{"compound": "hexagonal Be3BaO4", "space_group": "P6_322, #182", "system": "Ba_Be + Be_Ba antisite pair, charge: 0", "method": "ML-r2SCAN", "formation energy of a close antisite pair [eV]": 6.0}
{"compound": "cubic AgIn3", "space_group": "Pm-3n, #223", "system": "Ag_In + In_Ag antisite pair, charge: 0", "method": "ML-r2SCAN", "formation energy of a close antisite pair [eV]": 0.4}